MnCrF7 (C222_1) by ML-r²SCAN+U => ΔE to next VB (same spin) 0.006 eV
Ba2HfO4 (I4/mmm), vanadium on the hafnium site, at the allowed chemical potentials that minimize its formation energy by ML-r²SCAN with HSE06 band edges (remark: further charges may be stable) => formation energy in the 0 charge state with the Fermi level at the valence band maximum 0.68 eV
Rh3C (Cmcm) by ML-DFT (r2SCAN) => ħω_p,min 4.02 eV
Y2RuO5 (C2/c) by ML-r²SCAN with spin–orbit coupling => VB spin splitting 0.00 meV
Fr4Ga2(NH2)(OH)2F7 (P1) by ML-hybrid DFT (HSE06) => predicted smallest direct band-gap energy E_g,dir 5.53 eV
Ba7Sc6Cu7Rh5 (P-6m2) by ML-DFT (r2SCAN) => ε_2^inter(1.25 eV) 23.2
Pt2LaS3 (P-3m1) by ML-DFT (r2SCAN) => predicted band gap in the presence of spin-orbit coupling 0.11 eV
ThNb3 (I4/mmm) by ML-DFT (r2SCAN) => predicted band gap in the presence of spin-orbit coupling 0.00 eV
Mn9InNi5Pd (R-3) by ML-DFT (r2SCAN) => ε_2^inter(1.5 eV) 21.3
AgMgP3O9 (P-6c2) by ML-DFT (r2SCAN) => below-bandgap Fresnel reflectance 0.0573
CrIr2Ga (Fm-3m) by ML-DFT (r2SCAN) => reflectance (λ = 650 nm) 54.8 %
C6H12Au2FeN4O4 (P2_1/c) by ML-r²SCAN+rVV10 shifted to the HSE06 gap => birefringence Δn at 589 nm 0.209